{"formula": "GaN with a Si₀.₆Nd₀.₄O₁.₈ overlayer", "xc": "ML-r2SCAN with hybrid band edges", "remark": "a learned potential made the glass; this method failed a lab check; 4f levels left out", "conduction band offset ΔEc (positive if lower in GaN) [eV]": 2.96}
{"formula": "amorphous Dy0.7Al0.3O1.5 on InSb", "xc": "ML-r2SCAN with hybrid band edges", "remark": "a learned potential made the glass; this method failed a lab check; 4f levels left out", "conduction band offset ΔEc (positive if lower in InSb) [eV]": 3.16}
{"formula": "4H-SiC with a Gd₀.₇Si₀.₃O₁.₆₅ overlayer", "xc": "ML-r2SCAN with hybrid band edges", "remark": "a learned potential made the glass; this method failed a lab check", "conduction band offset ΔEc (positive if lower in 4H-SiC) [eV]": 1.08}
{"formula": "SiGe with a MgZrO₃ overlayer", "xc": "ML-r2SCAN with hybrid band edges, after melting in r2SCAN", "remark": "this method failed a lab check", "conduction band offset ΔEc (positive if lower in SiGe) [eV]": 1.99}
{"formula": "single-layer WSe₂ with a TaYO₄ overlayer", "xc": "ML-r2SCAN with hybrid band edges", "remark": "a learned potential made the glass; this method failed a lab check", "conduction band offset ΔEc (positive if lower in WSe₂) [eV]": 1.41}
{"formula": "4H-SiC with a Tm₀.₈Ta₀.₂O₁.₇ overlayer", "xc": "ML-r2SCAN with hybrid band edges", "remark": "a learned potential made the glass; this method failed a lab check; 4f levels left out", "conduction band offset ΔEc (positive if lower in 4H-SiC) [eV]": 0.31}
{"formula": "Si with a Zn₀.₆Ho₀.₄O₁.₂ overlayer", "xc": "ML-r2SCAN with hybrid band edges", "remark": "a learned potential made the glass; this method failed a lab check; 4f levels left out", "conduction band offset ΔEc (positive if lower in Si) [eV]": 0.17}
{"formula": "amorphous Si0.7B0.3O1.85 on 4H-SiC", "xc": "ML-r2SCAN with hybrid band edges", "remark": "a learned potential made the glass; this method failed a lab check", "conduction band offset ΔEc (positive if lower in 4H-SiC) [eV]": 3.39}
{"formula": "single-layer WSe₂ with a ScN₀.₁₄O₁.₂₉ overlayer", "xc": "ML-r2SCAN with hybrid band edges", "remark": "a learned potential made the glass; this method failed a lab check", "conduction band offset ΔEc (positive if lower in WSe₂) [eV]": 2.03}
{"formula": "InSb with a Hf₀.₆Ge₀.₄O₁.₆ overlayer", "xc": "ML-r2SCAN with hybrid band edges", "remark": "a learned potential made the glass; this method failed a lab check", "conduction band offset ΔEc (positive if lower in InSb) [eV]": 2.85}
{"formula": "amorphous Y0.7Al0.3O1.5 on InAs", "xc": "ML-r2SCAN with hybrid band edges", "remark": "a learned potential made the glass; this method failed a lab check", "conduction band offset ΔEc (positive if lower in InAs) [eV]": 3.37}
{"formula": "4H-SiC with a Ti₀.₆Ge₀.₄O₁.₇₁N₀.₁₉ overlayer", "xc": "ML-r2SCAN with hybrid band edges", "remark": "a learned potential made the glass; this method failed a lab check", "conduction band offset ΔEc (positive if lower in 4H-SiC) [eV]": 0.03}
{"formula": "4H-SiC with a Nb₀.₇Zr₀.₃O₂.₀₁N₀.₂₂ overlayer", "xc": "ML-r2SCAN with hybrid band edges", "remark": "a learned potential made the glass; this method failed a lab check", "conduction band offset ΔEc (positive if lower in 4H-SiC) [eV]": -0.41}
{"formula": "4H-SiC with a Ta₀.₇Lu₀.₃O₂.₂ overlayer", "xc": "ML-r2SCAN with hybrid band edges", "remark": "a learned potential made the glass; this method failed a lab check", "conduction band offset ΔEc (positive if lower in 4H-SiC) [eV]": 0.36}
{"formula": "Si with a Hf₀.₅Sc₀.₅O₁.₂₇N₀.₃₂ overlayer", "xc": "ML-r2SCAN with hybrid band edges", "remark": "a learned potential made the glass; this method failed a lab check", "conduction band offset ΔEc (positive if lower in Si) [eV]": 1.21}
{"formula": "amorphous Hf0.7Si0.3O1.71N0.19 on GaN", "xc": "ML-r2SCAN with hybrid band edges", "remark": "a learned potential made the glass; this method failed a lab check", "conduction band offset ΔEc (positive if lower in GaN) [eV]": 2.22}
{"formula": "4H-SiC with an AlN₀.₃₉O₀.₉₁ overlayer", "xc": "ML-r2SCAN with hybrid band edges", "remark": "a learned potential made the glass; this method failed a lab check", "conduction band offset ΔEc (positive if lower in 4H-SiC) [eV]": 0.57}
{"formula": "amorphous Sc0.7Mg0.3O1.35 on SiGe3", "xc": "ML-r2SCAN with hybrid band edges", "remark": "a learned potential made the glass; this method failed a lab check", "conduction band offset ΔEc (positive if lower in SiGe₃) [eV]": 2.46}
{"formula": "single-layer MoTe₂ with a Ge₀.₄Si₀.₆O₂ overlayer", "xc": "ML-r2SCAN with hybrid band edges", "remark": "a learned potential made the glass; this method failed a lab check", "conduction band offset ΔEc (positive if lower in MoTe₂) [eV]": 1.38}
{"formula": "GaN with a Be₀.₇Si₀.₃Te₁.₃ overlayer", "xc": "ML-r2SCAN with hybrid band edges", "remark": "a learned potential made the glass; this method failed a lab check", "conduction band offset ΔEc (positive if lower in GaN) [eV]": 1.38}
{"formula": "Ge₇Sn with a La₀.₈Si₀.₂O₁.₆ overlayer", "xc": "ML-r2SCAN with hybrid band edges", "remark": "a learned potential made the glass; this method failed a lab check", "conduction band offset ΔEc (positive if lower in Ge₇Sn) [eV]": 3.49}
{"formula": "amorphous Zr0.9Sm0.1O1.95 on 4H-SiC", "xc": "ML-r2SCAN with hybrid band edges", "remark": "a learned potential made the glass; this method failed a lab check; 4f levels left out", "conduction band offset ΔEc (positive if lower in 4H-SiC) [eV]": 0.28}
{"formula": "SiGe with a Ba₀.₇Nb₀.₃O₁.₄₅ overlayer", "xc": "ML-r2SCAN with hybrid band edges", "remark": "a learned potential made the glass; this method failed a lab check", "conduction band offset ΔEc (positive if lower in SiGe) [eV]": 1.60}
{"formula": "amorphous Si0.7Zr0.3O2 on Ge7Sn", "xc": "ML-r2SCAN with hybrid band edges", "remark": "a learned potential made the glass; this method failed a lab check", "conduction band offset ΔEc (positive if lower in Ge₇Sn) [eV]": 3.93}